Formula	Symmetry	Case	Theory	Remark	Result
V3MnRu2C (vanadium manganese ruthenium carbide)	Fd-3m, no. 227	-	ML-DFT (PBEsol)	-	intrinsic resistivity at 300 K 132 μΩ cm
Ga4Zr3O12 (gallium zirconium oxide)	C2/m, no. 12	-	ML-DFT (r2SCAN)	-	average electron effective mass 0.68 m0
In0.125Ga0.875P/Al0.6875Ga0.3125As0.9375P0.0625 on In0.6875Al0.3125P(110)	-	-	ML-HSE06 + spin-orbit coupling	this method failed a lab check	valence-band offset (first layer minus the second layer) 0.06 eV
Sc6IrP2 (scandium iridium phosphide)	P-62m, no. 189	-	ML-DFT (r2SCAN)	-	estimated energy band gap 0.00 eV
Co3Mn2Te2 (cobalt manganese telluride)	R-3m, no. 166	-	ML-DFT (r2SCAN)	-	plasma energy 2.54 eV
hexagonal YSi2(10-10)/NdScO3(001) stack	-	-	ML-r2SCAN+rVV10 with HSE06 band edges	this method failed a lab check; 4f levels left out	electron barrier height 2.34 eV
ScPO4	I41/amd	interstitial Ca	an ML model of the study of a defect (r2SCAN, against HSE06's band edges, with one trapped carrier's self-interaction removed)	further charges may be stable	formation energy of the defect with the Fermi level at mid-gap, under growth conditions that favour it 4.56 eV
CuGeK2S2Se2	P-1, no. 2	-	ML-DFT (r2SCAN)	-	shear modulus G 8.7 GPa
amorphous zinc indium gallium oxide (Zn0.61In0.24Ga0.15O1.195)	-	-	ML-DFT (r2SCAN)	a learned potential made the glass	static k value 13.4
Zn3In9IrO21 (zinc indium iridium oxide)	R-3m, no. 166	300 K	ML-DFT (r2SCAN)	-	lattice thermal conductivity without isotope scattering 4.8 W/(m·K)
Ga2In2Mg4N8SrZn	Pbcn, no. 60	300 K	ML-DFT (r2SCAN)	-	lattice thermal conductivity without isotope scattering 4.5 W/(m·K)
GaAs0.5625Sb0.4375/Al0.125Ga0.875As0.1875Sb0.8125 on GaAs(001)	-	-	ML-HSE06 + spin-orbit coupling	this method failed a lab check	conduction-band offset (second layer minus the first layer) 0.05 eV